Estimates for ideal, clean interfaces

- P-6m2 GaSe(0001) on C2221 Y3TaO7(110): ML-r2SCAN+rVV10 work of separation 0.44 J/m²
- R-3m RbHoSe2(10-14) on P21 Te2O5(10-1): ML-r2SCAN+rVV10 work of separation 0.95 J/m²
- Ru5Si3(110) on Mg2Si(110): ML-r2SCAN+rVV10 (remark: this method failed a lab check: work of separation) work of separation 3.05 J/m²
- O-terminated PdCoO2(0001) covered by Ca(001): ML-r2SCAN+rVV10 (remark: this method has passed no lab check, and failed one on pairs that react) work of separation 4.91 J/m²
- Ru2B3(10-10) on Cu(110): ML-r2SCAN+rVV10 work of separation 3.5 J/m²
- AuSn(10-11) on PtSe2(0001): ML-r2SCAN+rVV10 work of separation 0.63 J/m²
- TiTc(110) on CaSb2O6(10-11): ML-r2SCAN+rVV10 (remark: this method failed a lab check: work of separation) work of separation 3.12 J/m²
- AgInSe2(110) on IrF3(10-14): ML-r2SCAN+rVV10 work of separation 1.9 J/m²
- CoSi2(111) on TiIr3(100): ML-r2SCAN+rVV10 work of separation 4.68 J/m²
- R-3m CdCl2(0001) on Pmn21 Cu2HgSiSe4(010): ML-r2SCAN+rVV10 work of separation 0.23 J/m²
- Pd(100) on MoGe2(101): ML-r2SCAN+rVV10 work of separation 3.87 J/m²
- MoSi2(110) on La2O2Te(103): ML-r2SCAN+rVV10 (remark: this method failed a lab check: work of separation) work of separation 1.35 J/m²